Estimates for ideal, clean interfaces

Compound & Functional & Remark & Result \\
\hline
Fm-3m HoN(100) on F-43m DyNiSb(110) & estimated r2SCAN+rVV10 & - & interface separation energy 1.24 J/m^2 \\
tetragonal V5Si3(100) deposited on cubic CaTe(100) & estimated r2SCAN+rVV10 & this method failed a lab check: work of separation & interface separation energy 1.55 J/m^2 \\
Heusler Co2FeGa(100) deposited on rhombohedral La4Ti3O12(0001) & estimated r2SCAN+rVV10 & this method failed a lab check: work of separation & interface separation energy 1.31 J/m^2 \\
Hf(0001) on Ta2O5(110) (B-type pentoxide structure) & estimated r2SCAN+rVV10 & this method failed a lab check: a work of adhesion's change between two substrates & work of interfacial separation per unit area 2.52 J/m^2 \\